- Ir(001)/Pt2Si(100): ML-r2SCAN+rVV10 (remark: this method failed a lab check) interfacial cleavage energy 4.3 J/m^2
- monoclinic Pd2WO7Se (space group P21/c, monoclinic): ML-r2SCAN+U+rVV10 shear modulus G 25 GPa